Estimates, from a fitted model

For each compound: ML-estimated modulus of compression [GPa]; ML-estimated formation enthalpy per atom [eV per atom]; ML-estimated Vickers hardness H_V [gigapascals]
Ca2AsMoO6 | 64 -2.52 4.76
LaIr4Si12 | 169 -0.53 11.4
Ni7C3 | 215 0.07 7.5
EuO6 | 28.6 -1.11 2.70
Ru0.98Ir0.02O2 | 278 -1.07 17.8
MnS3O | 30.0 -0.73 2.58
hexagonal Ti2.82Cr0.18Al1.1C1.8 (P63/mmc) | 159 -0.78 7.5
Ca3DyBr9 | 18.4 -2.29 0.70
V0.59Gd0.41 | 64 0.00 2.37
BSb3SBr10 | 12.6 -0.60 0.68
H0.1Al2Si0.935O4.408F1.9 | 163 -3.50 13.3
tetragonal Rb0.9Cs0.1ReO4 (I41/a) | 19.2 -1.92 1.55
BaFePdCr | 49.7 -0.08 2.78
Sr3LiN3O11 | 44.4 -1.69 1.11
orthorhombic BaCe0.81Y0.19O2.925 (Pnma) | 105 -3.53 6.5
Y1.92Er0.08Ru2O7 | 198 -2.52 14.9
Cs2Li2Sm4P2O13 | 84 -3.18 5.7
Sc0.87V0.13N0.87O0.11 | 194 -2.14 17.5
Pt3P2O8 | 52 -1.49 7.0
P0.92Sb0.08 | 29.3 -0.03 4.11
hexagonal GaSi2W6 (P-62m) | 277 -0.12 12.9
CuPS2 | 52 -0.29 3.11
hexagonal AlAsRh (P-62m) | 141 -0.72 6.8
Ga0.3In0.7N | 144 -0.26 9.4
Sr2ScReO6 | 171 -2.97 10.5
BaGd2Al2O7 | 155 -3.62 10.3
YbPd2As2 | 101 -0.85 3.12
Au0.29Pt0.71Te2 (P-3m1) | 60 -0.23 1.57
Sm2SrSc2O7 | 152 -3.79 9.3
Zn8Ga4Se3 | 58 -0.28 1.99
Co(ClO3)2 | 23.1 -0.32 2.08
Mn5.6Ca1.4BiO12 | 141 -2.13 9.9